Surrogate-model predictions

estimated r²SCAN+rVV10 run on F-43m LiAlGe(110) on F-43m AlSb(110) finished: W_sep = 1.6 J m-2
estimated r²SCAN+rVV10 run on ScAl₃(100) on a TaN(112̄0) [P6̄2m] substrate finished: W_sep = 3.3 J m-2
estimated r²SCAN+rVV10 run on V₃B₂(100) on a Pd₄S(110) substrate finished: W_sep = 4.6 J m-2
estimated r²SCAN+rVV10 run on Bi(011̄2) on a Li₃Sb(100) substrate (remark: this method failed a lab check: work of separation) finished: W_sep = 0.8 J m-2
estimated r²SCAN+rVV10 run on HfIr₃(100) on a Si(100) substrate (remark: this method failed a lab check: work of separation) finished: W_sep = 6 J m-2
estimated r²SCAN+rVV10 run on I4/mcm V5Si3(101) on Pm-3m SrMg(110) finished: W_sep = 2.2 J m-2
estimated r²SCAN+rVV10 run on TaNi₃(010) on a TmIn₃(110) substrate finished: W_sep = 3.6 J m-2
estimated r²SCAN+rVV10 run on RbAlF₄(001) on a LaBO₃(101) substrate finished: W_sep = 0.4 J m-2
estimated r²SCAN+rVV10 run on P213 PdGa(100) on F-43m GaAs(100) (remark: this method failed a lab check: work of separation) finished: W_sep = 1.4 J m-2
estimated r²SCAN+rVV10 run on Y₂Si₂O₇(111)–TiN(001) interface (remark: this method failed a lab check: a work of adhesion's change between two substrates) finished: W_sep = 1 J m-2
estimated r²SCAN+rVV10 run on Pd(110) on a CdSiAs₂(110) substrate (remark: this method failed a lab check: work of separation) finished: W_sep = 2.8 J m-2
estimated r²SCAN+rVV10 run on FeSn(0001) on a TaIr₃(100) substrate finished: W_sep = 4.9 J m-2
estimated r²SCAN+rVV10 run on NdSe(100) on a WC(101̄0) substrate finished: W_sep = 2.8 J m-2
estimated r²SCAN+rVV10 run on CoSi(100) on a RuSe₂(100) substrate (remark: this method failed a lab check: work of separation) finished: W_sep = 2.3 J m-2
estimated r²SCAN+rVV10 run on ErMg(110) on a TaSi₂(101̄0) substrate finished: W_sep = 3.2 J m-2
estimated r²SCAN+rVV10 run on Li-ended LiAlO₂(101)–CuZn(110) interface (remark: this method failed a lab check: a work of adhesion's change between two substrates) finished: W_sep = 0.7 J m-2
estimated r²SCAN+rVV10 run on MoGe₂(001) on a ZrCoBi(110) substrate (remark: this method failed a lab check: work of separation) finished: W_sep = 2.8 J m-2
estimated r²SCAN+rVV10 run on AuSn(0001) on a V(110) substrate finished: W_sep = 3.3 J m-2
estimated r²SCAN+rVV10 run on cubic ZnS(111)A on a Nd₂O₂S(0001) substrate finished: W_sep = 1.1 J m-2
estimated r²SCAN+rVV10 run on Hf₂Si(101) on a TiSi₂(001) [Fddd] substrate finished: W_sep = 3.3 J m-2
estimated r²SCAN+rVV10 run on Hf₃Al₃C₅(0001) on a MgH₂(110) substrate (remark: this method failed a lab check: work of separation) finished: W_sep = 1.6 J m-2
estimated r²SCAN+rVV10 run on Ge(100) on a Sm₂O₂Se(011̄1) substrate finished: W_sep = 0.9 J m-2
estimated r²SCAN+rVV10 run on ZrGe(010) on a ScPtSb(110) substrate (remark: this method failed a lab check: work of separation) finished: W_sep = 2.1 J m-2
estimated r²SCAN+rVV10 run on In(101) on a Te(101̄0) substrate (remark: this method failed a lab check: work of separation) finished: W_sep = 0.6 J m-2
estimated r²SCAN+rVV10 run on R-3m KErS2(10-14) on P42/mnm GeO2(100) finished: W_sep = 0.6 J m-2
estimated r²SCAN+rVV10 run on TaON(100) on a CsAuCl₃(001) substrate finished: W_sep = 0.3 J m-2
estimated r²SCAN+rVV10 run on Ru(101̄0) on a polar orthorhombic ZrO₂(100) substrate (remark: this method failed a lab check: work of separation) finished: W_sep = 1.8 J m-2
estimated r²SCAN+rVV10 run on Ta₂Se(001) on a V₃Sn(100) substrate finished: W_sep = 1.7 J m-2
estimated r²SCAN+rVV10 run on Pnma FeB(110) on R-3m RbLaS2(10-14) (remark: this method failed a lab check: work of separation) finished: W_sep = 0.6 J m-2
estimated r²SCAN+rVV10 run on VTc(100) on a Cu₃Sn(021) substrate finished: W_sep = 3.6 J m-2
estimated r²SCAN+rVV10 run on Pnma CaSnO3(001) on F-43m AlAs(110) finished: W_sep = 2 J m-2
estimated r²SCAN+rVV10 run on HgI₂(001) on an YNiBi(110) substrate finished: W_sep = 1.4 J m-2